orthorhombic HfO(NO$_3$)$_2$ [Pnma]
functional: ML-r2SCAN+rVV10
estimated band-gap energy: 3.58 eV

monoclinic Ba$_5$Sn$_2$N$_6$ [Pc]
functional: ML-r2SCAN meta-GGA
estimated band-gap energy: 1.49 eV